# Approximate values from a learned model for real and hypothetical materials

At the ML-r²SCAN level, Ti12Bi4Se9 [C2/m, monoclinic] shows a formation energy of -0.98 eV atom⁻¹.
According to ML-r²SCAN, the (010) surface of Ag2PdCl2F2 [Cmce] has a surface energy per unit area of 0.24 J m⁻².
According to ML-r2SCAN with HSE06 band edges, a H interstitial in SnZnCaN2 [R3m, rhombohedral] (in the growth that favours it most) (remark: further charges may be stable) has a formation energy with the Fermi level at midgap of 1.12 eV.
At the ML-HSE06 + spin-orbit coupling level, the interface of InP with GaAsSb (Sb fraction 0.8125), strained to GaSb (001) (remark: this method failed a lab check) shows a valence band discontinuity ΔEv (positive if higher in InP) of -0.77 eV.
At the ML-r²SCAN level, amorphous (Al2O3)0.389(SiO2)0.473(Sc2O3)0.137 (remark: a learned potential made the glass) shows an estimated band gap including tail states of 4.30 eV.
At the ML-r2SCAN+rVV10 level, amorphous (Y2O3)0.835(HfO2)0.165 (remark: a learned potential made the glass) shows a density (d) of 5.53 g/cm3.
At the ML-r2SCAN+rVV10 level, amorphous (ZnO)0.857(B2O3)0.143 (remark: a learned potential made the glass) shows a density (d) of 4.72 g/cm3.
According to ML-HSE06 + spin-orbit coupling, the interface of In0.25Ga0.75As0.4375P0.5625 with AlGaAs (Al fraction 0.5625), strained to InP (001) (remark: this method failed a lab check) has a conduction band discontinuity ΔEc (positive if higher in Al0.5625Ga0.4375As) of 0.38 eV.
According to ML-r2SCAN+rVV10, MgAg2SiSe4 [I-4, tetragonal] has an effective hole mass of 1.29 m₀.
According to ML-r2SCAN+U, MoBe2TlF8 [R-3, rhombohedral] has a formation energy of -3.03 eV atom⁻¹.
According to ML-r²SCAN, LaNaS2 [R-3m, rhombohedral] (remark: without LO-TO splitting) has a maximum zone-center phonon frequency (no LO-TO splitting) of 257 cm^-1.
According to ML-HSE06 + spin-orbit coupling, the interface of AlPSb (Sb fraction 0.1875) with GaAsP (P fraction 0.8125), strained to GaAs (001) (remark: this method failed a lab check) has a valence band discontinuity ΔEv (positive if higher in AlP0.8125Sb0.1875) of -0.23 eV.
At the ML model of a dielectric-dependent hybrid + spin-orbit coupling level, β-Al0.75Ga1.25O3/β-Al0.25In0.25Ga1.5O3 on β-Al0.5Ga1.5O3(010) (remark: this method failed a lab check) shows a valence band discontinuity ΔEv (positive if higher in β-Al0.75Ga1.25O3) of -0.02 eV.
At the ML model of a dielectric-dependent hybrid + spin-orbit coupling level, the interface of BaZr0.25Ti0.75O3 with PbSnO3, strained to SrGe0.75Ti0.25O3 (001) (remark: this method failed a lab check) shows a valence band discontinuity ΔEv (positive if higher in BaZr0.25Ti0.75O3) of -0.54 eV.
According to ML-r2SCAN+rVV10 with HSE06 band edges, Os(0001)/orthorhombic perovskite-structured CaZrO3(001) has a Schottky barrier to the conduction band of 2.06 eV.
At the ML-r2SCAN+rVV10 with HSE06 band edges level, ScAl3C3(0001) [P63/mmc] covered by BiFeO3(11-20) [R3c] shows a valence band discontinuity ΔEv (positive if higher in BiFeO3) of -2.46 eV.
According to ML-r2SCAN with HSE06's shift, amorphous Ti53La24Nb23 oxide (remark: a learned potential made the glass; this method failed a lab check) has an estimated Tauc optical gap of 4.24 eV.
According to ML-r2SCAN+rVV10, CuPd(110)/N-terminated δ-MoN-structured MoN(11−20) (remark: this method failed a lab check) has a work of separation (WoS) of 1.82 J m⁻².
At the ML-HSE06 + spin-orbit coupling level, the interface of InGaAs (In fraction 0.3125) with In0.625Ga0.375As0.5P0.5, strained to GaAs (001) (remark: this method failed a lab check) shows a valence band discontinuity ΔEv (positive if higher in In0.3125Ga0.6875As) of 0.20 eV.
At the ML-r²SCAN level, HgLi2GeSe4 [P-31m, trigonal] shows an ε_elec from r2SCAN of 6.81.
According to ML-HSE06, double perovskite WZnSr2O6 [P21/c, monoclinic] (remark: without LO-TO splitting) has a maximum zone-center phonon frequency (no LO-TO splitting) of 854 cm^-1.
At the ML-r2SCAN with HSE06's shift level, amorphous B0.44Al0.37Si0.19O0.814N0.521 (remark: a learned potential made the glass; this method failed a lab check) shows an estimated Tauc optical gap of 5.19 eV.
At the ML-r²SCAN level, Bi in dilute solid solution in Y [Im-3m, cubic] shows a ΔH_sol (elemental solute reference) of -1.95 eV.
According to ML-HSE06, Ga2Hf [P6222, hexagonal] has an estimated band-gap energy of 0.00 eV.